# A fitted model's guesses for materials that may not exist (not simulated directly)

When the PbSnO3–Sr0.5Pb0.5Zr0.75Ti0.25O3 heterointerface, coherently strained to (001)-oriented SrHf0.5Ge0.5O3 is calculated with an ML model of a dielectric-dependent hybrid+SOC (remark: this method failed a lab check), the conduction band lineup (Sr0.5Pb0.5Zr0.75Ti0.25O3 measured from PbSnO3) is 0.66 eV.
We ran ML-r2SCAN on Au on GaN(000-1) and found that its interfacial energy σ is 1.14 J/m^2.
We ran ML-HSE06 on K2Cu3S2Br (R-3m, rhombohedral) and found that its estimated band gap is 2.82 eV.
We ran ML-r²SCAN+rVV10 on a neutral missing Ga atom (v_Ga) in ErGaAs2 (I-42d, tetragonal) (Ga-rich) and found that its formation energy E_f is 2.32 eV.
When Ca6Os3O2 (I4/mmm, tetragonal) is calculated with ML-r²SCAN+rVV10, the modulus of elasticity in shear is 42.2 GPa.
When a (11-20) slab of LuAlCO (P6_3mc, hexagonal) (from the bulk band edges) is calculated with ML-r2SCAN, the IP is 3.96 eV.
When the Nb (100)–single-layer MoS2 interface is calculated with ML-r²SCAN+rVV10, the work per unit area to rigidly separate the interface is 3.17 J/m^2.
We ran ML-r2SCAN on Ba7Nb18O36 (Pm) and found that its modulus of elasticity in shear is 84 GPa.
We ran ML-r2SCAN on a (0001) slab of MnIr2Sn4 (R-3m, rhombohedral) and found that its workfunction is 4.25 eV.
When Na5Be4Al2Cd6Ga3S20 (C2, monoclinic) is calculated with ML-r2SCAN, the electron effective mass m* is 0.30 m_e.
When the (100) surface of YPd (Pmn21) is calculated with ML-r2SCAN, the workfunction is 3.19 eV.
We ran ML-r²SCAN+rVV10 with HSE06 band edges on Sr3P2O8 (0001) [R-3m] on top of CuGaSe2 (110) [I-42d] and found that its valence band lineup (Sr3P2O8 measured from CuGaSe2) is -1.39 eV.